Estimated by a model fitted to DFT

* HfO₂ (Pca2₁, orthorhombic), Cᵢ–Ca_{Hf}: surrogate HSE06 (remark: shallow levels aren't counted) (−2/−4) charge transition level below the CBM 1.91 eV
* Si, Siᵢ–C_{Si}: ML-predicted HSE06 (remark: shallow levels aren't counted) (0/−1) charge transition level below the CBM 0.12 eV